Ca5Ga2P [I4/mcm] / ML-r2SCAN / imaginary part of the interband dielectric function at 3 eV 7.69
NbFeNi6Sb6Se17 [Pmm2] / ML-r2SCAN+rVV10 / elastic constant C13 39 GPa